Machine-learning estimates, not calculations

Fm-3m Ag(111) on I4/mmm TiAl3(001)
functional: ML-predicted r2SCAN+rVV10
interface separation energy: 2.52 J m⁻²

Pt(111) on TaSi2(11−21) (C40 structure)
functional: ML-predicted r2SCAN+rVV10
remark: this method has passed no lab check, and failed one on pairs that react
work of interfacial separation per unit area: 4.84 J m⁻²

V$_{2}$C (110) on top of Ni$_{3}$S$_{2}$ (21$\bar{3}$1)
functional: ML-predicted r2SCAN+rVV10
interface separation energy: 4.13 J m⁻²

YCo$_{5}$ (10$\bar{1}$0) on top of tetragonal BaTiO$_{3}$ (100)
functional: ML-predicted r2SCAN+rVV10
remark: this method failed a lab check: work of separation
interface separation energy: 2.4 J m⁻²

Ti$_{2}$InN (0001) on top of AlGaAs$_{2}$ (100) [zincblende (110)]
functional: ML-predicted r2SCAN+rVV10
remark: this method failed a lab check: work of separation
interface separation energy: 2.96 J m⁻²

Mo (100) on top of Ag$_{2}$BaGeS$_{4}$ (001)
functional: ML-predicted r2SCAN+rVV10
remark: this method failed a lab check: work of separation
interface separation energy: 2.58 J m⁻²

P63/mcm Zr5Al3C(10-10) on P63/mmc Hf(0001)
functional: ML-predicted r2SCAN+rVV10
interface separation energy: 3.53 J m⁻²

Bi$_{3}$Se$_{4}$ (0001) on top of Zn (0001)
functional: ML-predicted r2SCAN+rVV10
interface separation energy: 0.41 J m⁻²

Cmcm ZrGe2(021) on P-43m Cu3TaS4(110)
functional: ML-predicted r2SCAN+rVV10
remark: this method failed a lab check: work of separation
interface separation energy: 0.85 J m⁻²

AgMg (110)/tetragonal zirconia-type HfO$_{2}$ (001) interface
functional: ML-predicted r2SCAN+rVV10
remark: this method failed a lab check: a work of adhesion's change between two substrates
work of interfacial separation per unit area: 1.05 J m⁻²

Pm-3m Ti3AlN(100) on P63/mmc Ru(0001)
functional: ML-predicted r2SCAN+rVV10
interface separation energy: 4.5 J m⁻²

Be (0001)/Ti-terminated Ti$_{2}$AlC (0001) interface
functional: ML-predicted r2SCAN+rVV10
remark: this method has passed no lab check, and failed one on pairs that react
work of interfacial separation per unit area: 4.43 J m⁻²

I4/mmm Gd2BiO2(001) on Fm-3m TiN(100)
functional: ML-predicted r2SCAN+rVV10
interface separation energy: 2.03 J m⁻²

Cr$_{3}$C$_{2}$ (001) on top of NaH (100)
functional: ML-predicted r2SCAN+rVV10
remark: this method failed a lab check: work of separation
interface separation energy: 0.88 J m⁻²

hexagonal YSi$_{2}$ (10$\bar{1}$1) on top of PdSi (101)
functional: ML-predicted r2SCAN+rVV10
interface separation energy: 1.91 J m⁻²

Ti$_{4}$O$_{5}$ (101) on top of HfSiS (001)
functional: ML-predicted r2SCAN+rVV10
interface separation energy: 1.69 J m⁻²

PbTe (100) on top of Y$_{2}$Ge$_{2}$O$_{7}$ (001)
functional: ML-predicted r2SCAN+rVV10
interface separation energy: 0.7 J m⁻²

Nb$_{5}$Si$_{3}$ (101) on top of PtCoO$_{2}$ (0001)
functional: ML-predicted r2SCAN+rVV10
interface separation energy: 6.34 J m⁻²

Bi (0001) on top of Ti$_{2}$GaC (0001)
functional: ML-predicted r2SCAN+rVV10
interface separation energy: 2.05 J m⁻²

P21/m HfSe3(10-1) on Ama2 Sr2GeSe4(100)
functional: ML-predicted r2SCAN+rVV10
interface separation energy: 0.41 J m⁻²

Fm-3m Co2FeSi(111) on P-31m PbSb2O6(11-20)
functional: ML-predicted r2SCAN+rVV10
remark: this method failed a lab check: work of separation
interface separation energy: 2.77 J m⁻²

Pb (111) on top of Re (10$\bar{1}$0)
functional: ML-predicted r2SCAN+rVV10
interface separation energy: 2.53 J m⁻²

Hf$_{3}$Ge$_{2}$ (110) on top of NiSi (111)
functional: ML-predicted r2SCAN+rVV10
interface separation energy: 4.11 J m⁻²

ScAl$_{3}$ (111) on top of Bi$_{2}$Se$_{3}$ (0001)
functional: ML-predicted r2SCAN+rVV10
remark: this method failed a lab check: work of separation
interface separation energy: 0.66 J m⁻²

Cmcm Nb2B3(010) on I4/mmm OsAl2(001)
functional: ML-predicted r2SCAN+rVV10
remark: this method failed a lab check: work of separation
interface separation energy: 4.82 J m⁻²

Zr (0001) on top of TmIn$_{3}$ (111)
functional: ML-predicted r2SCAN+rVV10
interface separation energy: 2.86 J m⁻²

Pm-3m BaNbO3(100) on P4/nmm SnO(001)
functional: ML-predicted r2SCAN+rVV10
remark: this method failed a lab check: work of separation
interface separation energy: 0.69 J m⁻²

Au (001)/Ta-terminated Ta$_{2}$N (10$\bar{1}$1) interface
functional: ML-predicted r2SCAN+rVV10
remark: this method has passed no lab check, and failed one on pairs that react
work of interfacial separation per unit area: 4.18 J m⁻²

CrO$_{2}$ (100) on top of orthorhombic BiVO$_{4}$ (010)
functional: ML-predicted r2SCAN+rVV10
remark: this method failed a lab check: work of separation
interface separation energy: 1.03 J m⁻²

tetragonal MoO$_{2}$ (100) on top of NdHg (100)
functional: ML-predicted r2SCAN+rVV10
interface separation energy: 3.23 J m⁻²

YMg (111) on top of Ta (100)
functional: ML-predicted r2SCAN+rVV10
interface separation energy: 2.57 J m⁻²

Pa-3 FeS2(100) on I-42m Cu2CdSnS4(001)
functional: ML-predicted r2SCAN+rVV10
interface separation energy: 0.84 J m⁻²